Properties predicted by machine learning for known or invented materials.

ML-r2SCAN+rVV10 gives a-Sn0.63Te0.3Ga0.07O1.965 (remark: a learned potential made the glass) a formation energy of -1.6 eV/atom.
ML-r2SCAN+rVV10 predicts that amorphous In58Hf24Sn18 oxide (remark: a learned potential made the glass) has a formation energy of -2.3 eV/atom.
ML-r2SCAN+rVV10 gives amorphous magnesium lanthanum aluminum oxynitride (La/(Mg+La+Al) = 0.32, Al/(Mg+La+Al) = 0.12, N/(N+O) = 0.06) (remark: a learned potential made the glass) a formation energy of -3.0 eV/atom.
ML-r2SCAN+rVV10 predicts that a-Sn0.53Mg0.26W0.21O1.95 (remark: a learned potential made the glass) has a formation energy of -2.1 eV/atom.
ML-r2SCAN+rVV10 predicts that a-Zn0.55W0.37Bi0.08O1.78 (remark: a learned potential made the glass) has a formation energy of -1.9 eV/atom.
ML-r2SCAN+rVV10 gives amorphous silicon calcium oxynitride (Ca/(Si+Ca) = 0.47, N/(N+O) = 0.08) (remark: a learned potential made the glass) a formation energy of -3.0 eV/atom.
ML-r2SCAN+rVV10 gives amorphous Hf61Al22Y9La8 oxynitride with 19% N (remark: a learned potential made the glass) a formation energy of -3.2 eV/atom.
ML-r2SCAN+rVV10 predicts that a-In–Ge (20 at.% In and 80 at.% Ge) (remark: a learned potential made the glass) has a formation energy of 0.1 eV/atom.
ML-r2SCAN+rVV10 predicts that Nb0.85B0.15 metallic glass (2.468 g/cc) (remark: a learned potential made the glass) has a formation energy of 0.2 eV/atom.
ML-r2SCAN+rVV10 predicts that a-Li0.23Ga0.18Te0.44S0.15 (remark: a learned potential made the glass) has a formation energy of -0.5 eV/atom.
ML-r²SCAN predicts that amorphous W54H38Al8 (remark: a learned potential made the glass) has a formation energy of 0.2 eV/atom.
ML-r2SCAN+rVV10 predicts that Ga0.62Si0.38 metallic glass (1.993 g/cc) (remark: a learned potential made the glass) has a formation energy of 0.2 eV/atom.
ML-r2SCAN+rVV10 gives a-Si0.46Y0.35Al0.19O1.73 (remark: a learned potential made the glass) a formation energy of -3.3 eV/atom.
ML-r2SCAN+rVV10 predicts that a-Si0.45Sr0.43Mg0.12O1.45 (remark: a learned potential made the glass) has a formation energy of -3.2 eV/atom.
ML-r2SCAN+rVV10 predicts that a-Ta0.54Pb0.24Al0.22O1.92 (remark: a learned potential made the glass) has a formation energy of -2.8 eV/atom.
ML-r2SCAN+rVV10 predicts that a-Si0.7K0.15Sr0.15O1.625 (remark: a learned potential made the glass) has a formation energy of -3.0 eV/atom.
ML-r2SCAN+rVV10 gives amorphous S49La25P15B11 oxide (remark: a learned potential made the glass) a formation energy of -2.5 eV/atom.
ML-r2SCAN+rVV10 gives a-Si0.89O0.11 (2.376 g/cc) (remark: a learned potential made the glass) a formation energy of -0.2 eV/atom.
ML-r2SCAN+rVV10 gives amorphous La35Si31Zr17Hf17 oxide (remark: a learned potential made the glass) a formation energy of -3.5 eV/atom.
ML-r2SCAN+rVV10 predicts that a-Sn0.76Ga0.14In0.1Ox (remark: a learned potential made the glass) has a formation energy of -1.8 eV/atom.
ML-r2SCAN+rVV10 predicts that amorphous Hf63Si19Ti10Zr8 oxide (remark: a learned potential made the glass) has a formation energy of -3.5 eV/atom.
ML-r2SCAN+rVV10 predicts that a-Ti0.78Y0.22O1.89 (remark: a learned potential made the glass) has a formation energy of -3.5 eV/atom.
ML-r2SCAN+rVV10 gives a-Sr0.56La0.44O1.22 (remark: a learned potential made the glass) a formation energy of -3.2 eV/atom.
ML-r²SCAN gives Co0.62Ga0.19Zr0.19 metallic glass (remark: a learned potential made the glass) a formation energy of -0.1 eV/atom.